Fd-3m Y2Ti2O7(110)/Pm-3m NbO(100)
functional: ML-r2SCAN+rVV10
remark: this method failed a lab check
work of separation: 2.2 J/m²

P6_3/mmc Sr(0001)/Fd-3m SrPd2(100)
functional: ML-r2SCAN+rVV10
remark: this method failed a lab check
work of separation: 1.8 J/m²

Pa-3 CuS2(110)/P2_1/m MoTe2(001)
functional: ML-r2SCAN+rVV10
remark: this method failed a lab check
work of separation: 0.4 J/m²

P4mm BaTiO3(100) on I4mm BaSrTi2O6(110) [perovskite (100)]
functional: ML-r2SCAN+rVV10
remark: this method failed a lab check
work of separation: 2.9 J/m²

Fm-3m ScAs(100)/P6_3/mmc Ti2AlN(0001)
functional: ML-r2SCAN+rVV10
remark: this method failed a lab check
work of separation: 3.0 J/m²

Im-3m Ta(110)/Fd-3m Lu2Ti2O7(110)
functional: ML-r2SCAN+rVV10
remark: this method failed a lab check
work of separation: 1.7 J/m²

P6/mmm YGa2(0001)/Fm-3m ScN(100)
functional: ML-r2SCAN+rVV10
remark: this method failed a lab check
work of separation: 1.7 J/m²

P6_3/mmc Ho(10-10)/P6_3/mmc WB2(10-12)
functional: ML-r2SCAN+rVV10
remark: this method failed a lab check
work of separation: 3.8 J/m²

Fm-3m HfO2(110)/Fm-3m LuS(100)
functional: ML-r2SCAN+rVV10
remark: this method failed a lab check
work of separation: 1.7 J/m²

P4/nmm LaCuOSe(100)/Pm-3n V3Sn(100)
functional: ML-r2SCAN+rVV10
remark: this method failed a lab check
work of separation: 2.0 J/m²

Pm-3m RbAu(110)/R-3m Ca2AsI(10-14)
functional: ML-r2SCAN+rVV10
remark: this method failed a lab check
work of separation: 0.6 J/m²

Fm-3m Li2S(110)/I-4 ZnIn2Se4(100)
functional: ML-r2SCAN+rVV10
remark: this method failed a lab check
work of separation: 0.3 J/m²